A fitted model's guesses (not first-principles results)

ML-r²SCAN predicts that monoclinic Mo₆Ta₁₁Zr₇ (P2₁/m, #11) has an interband ε2 (3 eV) of 18.2.

ML-r²SCAN predicts that orthorhombic MoV₉Al₃N₂ (Cmcm, #63) has a resistivity times mean free path of 26.2 ×10⁻¹⁶ Ω m².

ML-r2SCAN+rVV10 gives the tetragonal Sn(101)/trigonal PtSe₂(0001) interface a shortest distance across of 2.93 Å.

ML-r2SCAN+rVV10 predicts that monoclinic Zn₂RuRe₂P₃ (Cm, #8) has a states at Fermi level with spin-orbit coupling of 0.347 per eV per atom.